Machine-learning estimates, not calculations

## 4H-SiC, As_Si-Te_C complex
ML-predicted HSE06 results
remark: shallow levels aren't counted
+3/+1 level, VBM-referenced: 1.55 eV

## HfO2 [Pca21], Mg on Hf's site next to interstitial vanadium (V, which isn't a vacancy)
estimated HSE results
remark: shallow levels aren't counted
(1+/0) CTL above the VBM: 3.19 eV